Machine-learning estimates, not calculations

surrogate r2SCAN+rVV10 gives ScRh3(110) on a Nb3Si2(110) substrate a W_sep of 5.64 J/m². surrogate r2SCAN+rVV10 gives YGa2(10-11) on a VH2(111) substrate a W_sep of 1.87 J/m². surrogate r2SCAN+rVV10 predicts that Ag(001) deposited on YAlO3(100) (orthorhombic perovskite structure) (remark: this method failed a lab check: a work of adhesion's change between two substrates) has a W_sep of 0.93 J/m². surrogate r2SCAN+rVV10 gives NbRh3(100) on a Sm2O2S(01-11) substrate (remark: this method failed a lab check: work of separation) a W_sep of 2.11 J/m². surrogate r2SCAN+rVV10 predicts that A15 W(100) on an Au(100) substrate has a W_sep of 4 J/m². surrogate r2SCAN+rVV10 gives CuS(0001) on a FePt(001) substrate a W_sep of 4.18 J/m². surrogate r2SCAN+rVV10 gives NbFeSb(110) on a MgTe2O5(110) substrate a W_sep of 1.93 J/m². surrogate r2SCAN+rVV10 gives RuB2(110) on a TiAl3(001) substrate a W_sep of 4.39 J/m². surrogate r2SCAN+rVV10 predicts that TaAs2(20-1) on a NaN3(01-12) substrate (remark: this method failed a lab check: work of separation) has a W_sep of 0.38 J/m². surrogate r2SCAN+rVV10 predicts that Fd-3m ZrW2(110) on Fd-3m SrPd2(110) has a W_sep of 3.98 J/m². surrogate r2SCAN+rVV10 predicts that Ni3Si(100) on a Cr(110) substrate has a W_sep of 4.89 J/m². surrogate r2SCAN+rVV10 predicts that Sr(001) on NbN(110) (rock salt structure) (remark: this method has passed no lab check, and failed one on pairs that react) has a W_sep of 2.31 J/m². surrogate r2SCAN+rVV10 gives tetragonal GeO2(110) on a Cs2GeF6(110) substrate a W_sep of 0.38 J/m². surrogate r2SCAN+rVV10 predicts that Ta2GaC(0001) on a rhombohedral Al2O3(01-12) substrate (remark: this method failed a lab check: work of separation) has a W_sep of 2.3 J/m². surrogate r2SCAN+rVV10 gives Fm-3m Ag(111) on Pnma BaCO3(100) (remark: this method failed a lab check: work of separation) a W_sep of 0.54 J/m². surrogate r2SCAN+rVV10 gives Ta2C(10-10) on a TaN(10-11) (P-6m2) substrate a W_sep of 4.83 J/m².